# A fitted model's guesses (not calculations)

When tetragonal Lu$_9$Zr$_6$PdC$_{10}$ in I4mm is calculated with ML-r2SCAN, the Drude plasma energy ħΩ_p is 2.08 eV.
When the Ta(110)/SrMoO$_4$(001) interface is calculated with ML-r2SCAN+rVV10 with HSE06 band edges, the n-type Schottky barrier height is 0.71 eV.
We ran ML-r2SCAN on orthorhombic BaCu$_9$Al$_4$ in Ima2 and found that its estimated band gap E$_g$ is 0.00 eV.
When Sc and Sr on each other's sites in Sr3ScCu4 in P4/mmm (charge: 0) is calculated with ML-r2SCAN, the E$_f$ (close antisite pair) is 0.60 eV.
When melt-quenched amorphous SiLaO$_x$N$_y$ (Si:La = 87:13, O:N = 76:24) is calculated with ML-r2SCAN (remark: a learned potential made the glass), the estimated energy gap including band tails is 3.48 eV.
We ran ML-r2SCAN+rVV10 on CuAu(101) on ScN(001) (rock salt structure) (remark: this method failed a lab check) and found that its W$_{sep}$ is 1.43 J/m².
We ran ML-r2SCAN on tetragonal MnAl$_2$Si in P4$_2$/mnm and found that its E$_f$ is -0.14 eV per atom.
We ran ML-r2SCAN+rVV10 with HSE06 band edges on a hexagonal MoS$_2$(0001)/GaAs(110) heterostructure, coincidence cell 4 and found that its VBM of MoS$_2$ relative to GaAs is -0.41 eV.
We ran ML-HSE06 on melt-quenched amorphous GeYO$_x$N$_y$ (Ge:Y = 84:16, O:N = 88:12) (remark: a learned potential made the glass) and found that its estimated energy gap including band tails is 3.99 eV.
When the Rh(001)/TiB(210) interface is calculated with ML-r2SCAN+rVV10 (remark: this method failed a lab check), the W$_{sep}$ is 5.47 J/m².
When Th6Be12Sn15Sb8As12 in F-43m is calculated with ML-r2SCAN, the isotopically pure average lattice thermal conductivity at room temperature (r2SCAN, BTE) is 4.7 W/(m K).
We ran ML-r2SCAN with HSE06 band edges on CuAl on CdZnTe2(001) (remark: this method failed a lab check) and found that its n-type Schottky barrier height is 0.52 eV.